Estimated by a model fitted to DFT

Formula, Space group, Case, Method, "Eb ((In_{Hf}-V_{Hf})⁻ from In_{Hf}⁻ + V_{Hf}⁰, energy cost of separating the pair) [eV]"
orthorhombic HfO2, No. 29, indium–vacancy defect pair (In_{Hf}–V_{Hf}), ML-predicted HSE06, 0.35